Machine-learning estimates, not calculations

estimated HSE06 gives the As interstitial, q = +1 in HfO2 (monoclinic) a diffusion barrier of 2.81 eV.
estimated r2SCAN predicts that the +1 state of interstitially diffusing Cl in La2O3 (hexagonal) has a migration energy of 1.2 eV.
ML-predicted r2SCAN gives Pt migration by the vacancy mechanism in Rh [Fm-3m] (fcc, on Rh's site, paired with a vacancy of Rh) a migration barrier of 1.86 eV.
estimated HSE06 predicts that Br_i [+1] in SnO [P4/nmm] (tetragonal) has a migration energy of 0.86 eV.
ML-HSE06 gives Cr interstitial with charge +4 in SnO2 (rutile) a migration barrier of 1.28 eV.
estimated r2SCAN predicts that Au(i) in charge state +3 in Y2O3 [Ia-3] (bixbyite) has a long-range migration barrier of 1.47 eV.
surrogate HSE06 predicts that Te in interstitial configuration, q = 0 in ZnO [P63mc] (wurtzite) has a migration enthalpy of 0.76 eV.
surrogate r2SCAN gives bismuth migration by the interstitial mechanism in Ga2O3 [C2/m] (β-phase, charge +3) a diffusion barrier of 1.31 eV.
ML-r2SCAN gives diffusing W interstitials carrying total charge +3 in BeO [P63mc] (wurtzite) a long-range migration barrier of 2.26 eV.
estimated r2SCAN gives the +2 state of Zn interstitial in β-Si3N4 a migration energy of 0.03 eV.
estimated r2SCAN predicts that interstitially diffusing Cl in charge state +3 in SrTiO3 [I4/mcm] (tetragonal) has an energy barrier for diffusion (excluding formation) of 1.66 eV.
surrogate r2SCAN predicts that interstitial Au diffusion in ZrO2 [P42/nmc] (tetragonal, charge -1) has a long-range migration barrier of 1.54 eV.
surrogate HSE06 predicts that interstitial Zr, q = +1 in 3C-SiC has an energy barrier for diffusion (excluding formation) of 1.98 eV.
estimated r2SCAN predicts that Lu migration by the interstitial mechanism in Si [Fd-3m] (diamond-cubic, charge +1) has a migration barrier of 1.79 eV.
ML-predicted r2SCAN predicts that S_N–V_N pair in charge state 0 in AlN [P63mc] (wurtzite) has a migration barrier of 5.1 eV.
ML-estimated r2SCAN gives Cd migration by the interstitial mechanism in C [Fd-3m] (diamond-cubic, charge +1) a hopping barrier for long-range diffusion of 2.14 eV.